Machine-learning estimates, not calculations

B in place of one Si atom paired with H on the Si site in 4H-SiC was studied in ML-HSE06, where its binding energy (positive if they attract) (B_Si(-1) + H_Si(-1) → B_Si–H_Si(-2)) equals -0.08 eV.

The first-neighbour pair formed by C substituting for Hf and the H_i defect in HfO2 (Pca21) was studied in ML-predicted HSE06, where its neutral binding energy equals 2.69 eV.

Within estimated HSE06, interstitial W atoms in charge state +4 in tetragonal ZrO2 is found to have a migration barrier of 2.35 eV.

Within surrogate HSE06, Nb on Al's site next to Si on Al's site in corundum (Al2O3) is found to have a defect-pair binding energy for Nb_Al(0) + Si_Al(-1) → Nb_Al–Si_Al(-1) of 1.39 eV.

Nb occupying one Ga site as a nearest neighbour of the Ba-on-Ga substitution in wurtzite GaN was studied in ML-predicted HSE06, where its binding energy (positive if they attract) (Ba_Ga(-1) + Nb_Ga(0) → Ba_Ga–Nb_Ga(-1)) equals 0.25 eV.